Surrogate-model predictions

[ML-predicted r2SCAN+rVV10] W (100) [Im-3m] with an orthorhombic Mo₂C (010) overlayer: W_sep = 5.5 J m-2
[ML-predicted r2SCAN+rVV10] orthorhombic CrB (021) with a hexagonal MnAs (10-10) overlayer: W_sep = 3.14 J m-2
[ML-predicted r2SCAN+rVV10] cubic GeTe (111) with an orthorhombic PtGe₂ (110) overlayer (remark: this method failed a lab check: work of separation): W_sep = 0.7 J m-2
[ML-predicted r2SCAN+rVV10] tetragonal InGaAs₂ (001) [zincblende (100)] with a tetragonal BaSrTi₂O₆ (110) [perovskite (100)] overlayer: W_sep = 1.36 J m-2
[ML-predicted r2SCAN+rVV10] tetragonal K₂UO₄ (001) with a tetragonal CuMnAs (001) overlayer (remark: this method failed a lab check: work of separation): W_sep = 0.43 J m-2
[ML-predicted r2SCAN+rVV10] cubic Ag (111) with a cubic LiZn (100) overlayer: W_sep = 1.83 J m-2
[ML-predicted r2SCAN+rVV10] cubic YB₁₂ (100) with a cubic Au (100) overlayer: W_sep = 2.21 J m-2
[ML-predicted r2SCAN+rVV10] cubic FeSi (110) with an orthorhombic BaAu₂P₄ (001) overlayer: W_sep = 2.28 J m-2
[ML-predicted r2SCAN+rVV10] hexagonal LaZn₅ (0001) with a tetragonal TiAlN₂ (001) [rock salt (100)] overlayer: W_sep = 1.93 J m-2
[ML-predicted r2SCAN+rVV10] hexagonal ZnS (0001)A with a trigonal Tm₂O₂S (0001) overlayer: W_sep = 1.01 J m-2
[ML-predicted r2SCAN+rVV10] P63/mmc Co(0001) on R-3m KErTe2(10-14) (remark: this method failed a lab check: work of separation): W_sep = 1.41 J m-2
[ML-predicted r2SCAN+rVV10] hexagonal Sr (10-10) with an orthorhombic Ru₂Si (100) overlayer: W_sep = 2.74 J m-2
[ML-predicted r2SCAN+rVV10] orthorhombic BaAu₂P₄ (001) with a cubic MgSe₂ (110) overlayer: W_sep = 1 J m-2
[ML-predicted r2SCAN+rVV10] cubic TiRe (110) with an orthorhombic Ga (001) overlayer: W_sep = 3.76 J m-2
[ML-predicted r2SCAN+rVV10] hexagonal CuS (0001) with a monoclinic TaTe₂ (20-1) overlayer: W_sep = 0.94 J m-2
[ML-predicted r2SCAN+rVV10] Ca (001) deposited on polar orthorhombic hafnia-type HfO₂ (110) (remark: this method failed a lab check: a work of adhesion's change between two substrates): W_sep = 1.55 J m-2